Surrogate-model predictions

Crystal  Functional  Remark  Work of separation [J/m²]
β-Co(111)/body-centered cubic V(100) stack  ML-r2SCAN+rVV10  -  4.48
hexagonal InGaO₃(112̄0)/loellingite FeAs₂(101) stack  ML-r2SCAN+rVV10  -  1.49
β-Ta₂N(0001)/B2 NdHg(111) stack  ML-r2SCAN+rVV10  -  3.32
rhombohedral Th₃N₄(0001)/rhombohedral Ga₃PO₇(112̄0) stack  ML-r2SCAN+rVV10  -  2.15
Ta(110) on top of YF₃(010)  ML-r2SCAN+rVV10  this method failed a lab check: a work of adhesion's change between two substrates  0.74
tetragonal TiAl(001)/orthorhombic VB(010) stack  ML-r2SCAN+rVV10  -  5.53
CuAu(101) on top of B-terminated YB₂(0001)  ML-r2SCAN+rVV10  this method has passed no lab check, and failed one on pairs that react  3.74
cubic SrHg(110)/orthorhombic perovskite YScO₃(001) stack  ML-r2SCAN+rVV10  this method failed a lab check: work of separation  1.38
P-3m1 Co2AlSi2(0001) on I4/m Hf5Te4(110)  ML-r2SCAN+rVV10  -  1.47
trigonal AgScSe₂(101̄0)/high-temperature BaGeO₃(001) stack  ML-r2SCAN+rVV10  -  0.42
H-phase Ti₂AlN(0001)/hexagonal MoSe₂(0001) stack  ML-r2SCAN+rVV10  this method failed a lab check: work of separation  2.05
orthorhombic Mo₂C(010)/cubic ZrRu(111) stack  ML-r2SCAN+rVV10  -  4.64
Au(111) on top of W₅Si₃(101)  ML-r2SCAN+rVV10  this method has passed no lab check, and failed one on pairs that react  2.79
hexagonal Mg(0001)/NaCl-type NdTe(100) stack  ML-r2SCAN+rVV10  -  0.82
Pnma TiSi(001) on Im-3m Cs(110)  ML-r2SCAN+rVV10  -  0.76
I-42d ZnSnP2(110) on F-43m ZnSe(110)  ML-r2SCAN+rVV10  -  1.44